Values estimated by a neural network for known or invented materials (not calculations)

[ML-r²SCAN+rVV10] rhombohedral ScSb3P6 in R-3m, no. 166: αV/3 at room temperature = 10.1 10⁻⁶/K